Properties predicted by machine learning (not simulated directly)

When Pd$_2$Pt$_4$Ag (space group R32, #155) is calculated with ML-r2SCAN meta-GGA, the mean imaginary dielectric constant ε₂ due to interband transitions at wavelengths of 800 to 2500 nm is 69.0. When Ba2Pt6ZnAs (space group C2/m) is calculated with ML-r2SCAN meta-GGA, the mean imaginary dielectric constant ε₂ due to interband transitions at wavelengths of 800 to 2500 nm is 25.6. We ran ML-r2SCAN meta-GGA on La$_{10}$CeSn$_3$N$_8$ (space group P3m1, #156) and found that its mean imaginary dielectric constant ε₂ due to interband transitions at wavelengths of 800 to 2500 nm is 15.3. When Ca$_2$Au$_3$Al$_2$ (space group Cmcm, #63) is calculated with ML-r2SCAN meta-GGA, the mean imaginary dielectric constant ε₂ due to interband transitions at wavelengths of 800 to 2500 nm is 42.2. When Yb$_3$Ta$_7$CrIn$_3$Ni$_6$ (space group P-6m2, #187) is calculated with ML-r2SCAN meta-GGA, the mean imaginary dielectric constant ε₂ due to interband transitions at wavelengths of 800 to 2500 nm is 40.3. When OMg$_2$Au$_3$ (space group Cm, #8) is calculated with ML-r2SCAN meta-GGA, the mean imaginary dielectric constant ε₂ due to interband transitions at wavelengths of 800 to 2500 nm is 25.7. When Y$_3$Fe$_3$Ni$_3$Ag$_4$Pd$_{12}$Rh$_2$ (space group P-62m, #189) is calculated with ML-r2SCAN meta-GGA, the mean imaginary dielectric constant ε₂ due to interband transitions at wavelengths of 800 to 2500 nm is 43.0. When Cu$_5$Ga$_6$Ge (space group Immm, #71) is calculated with ML-r2SCAN meta-GGA, the mean imaginary dielectric constant ε₂ due to interband transitions at wavelengths of 800 to 2500 nm is 60.6. We ran ML-r2SCAN meta-GGA on Sc$_2$Nb$_2$Al$_7$Zn$_5$Fe$_8$ (space group P-3m1, #164) and found that its mean imaginary dielectric constant ε₂ due to interband transitions at wavelengths of 800 to 2500 nm is 42.0. When Y$_4$Rh$_3$Cu (space group P4/mmm, #123) is calculated with ML-r2SCAN meta-GGA, the mean imaginary dielectric constant ε₂ due to interband transitions at wavelengths of 800 to 2500 nm is 31.3. We ran ML-r2SCAN meta-GGA on InCu$_3$Si$_2$ (space group C2/m, #12) and found that its mean imaginary dielectric constant ε₂ due to interband transitions at wavelengths of 800 to 2500 nm is 45.9. We ran ML-r2SCAN meta-GGA on Sc$_3$MoAl$_3$Sn$_2$ (space group P-62m, #189) and found that its mean imaginary dielectric constant ε₂ due to interband transitions at wavelengths of 800 to 2500 nm is 25.7. When Zr$_{12}$AgMg$_3$ (space group P4/mmm, #123) is calculated with ML-r2SCAN meta-GGA, the mean imaginary dielectric constant ε₂ due to interband transitions at wavelengths of 800 to 2500 nm is 52.4. When ScTe$_3$ (space group Pmm2, #25) is calculated with ML-r2SCAN+rVV10, the mean imaginary dielectric constant ε₂ due to interband transitions at wavelengths of 800 to 2500 nm is 14.1. When HfZrMoPd (space group F-43m, #216) is calculated with ML-r2SCAN meta-GGA, the mean imaginary dielectric constant ε₂ due to interband transitions at wavelengths of 800 to 2500 nm is 59.6. When Ti5Cu8Ga3 (space group P4/mmm) is calculated with ML-r2SCAN meta-GGA, the mean imaginary dielectric constant ε₂ due to interband transitions at wavelengths of 800 to 2500 nm is 32.6. When Nb$_5$Ga$_2$Sb (space group I4/mcm, #140) is calculated with ML-r2SCAN meta-GGA, the mean imaginary dielectric constant ε₂ due to interband transitions at wavelengths of 800 to 2500 nm is 41.9. We ran ML-r2SCAN meta-GGA on La$_2$Sc$_4$CuSn$_5$Rh$_4$ (space group P6$_3$mc, #186) and found that its mean imaginary dielectric constant ε₂ due to interband transitions at wavelengths of 800 to 2500 nm is 24.0. When Ti$_2$CTe (space group P6$_3$/mmc, #194) is calculated with ML-r2SCAN meta-GGA, the mean imaginary dielectric constant ε₂ due to interband transitions at wavelengths of 800 to 2500 nm is 34.3. We ran ML-r2SCAN meta-GGA on La3Bi4Ge4 (space group Immm) and found that its mean imaginary dielectric constant ε₂ due to interband transitions at wavelengths of 800 to 2500 nm is 40.1. When La$_6$Ni$_4$Sn$_3$P$_3$S$_8$ (space group Pmc2$_1$, #26) is calculated with ML-r2SCAN+rVV10, the mean imaginary dielectric constant ε₂ due to interband transitions at wavelengths of 800 to 2500 nm is 8.8. We ran ML-r2SCAN+U on Ni7ErO5 (space group Immm, no. 71) and found that its mean imaginary dielectric constant ε₂ due to interband transitions at wavelengths of 800 to 2500 nm is 17.3. When Y3Rh8Pt (space group R-3m) is calculated with ML-r2SCAN meta-GGA, the mean imaginary dielectric constant ε₂ due to interband transitions at wavelengths of 800 to 2500 nm is 60.1. When LaSc$_2$P$_3$ (space group P-3m1, #164) is calculated with ML-r2SCAN meta-GGA, the mean imaginary dielectric constant ε₂ due to interband transitions at wavelengths of 800 to 2500 nm is 9.0.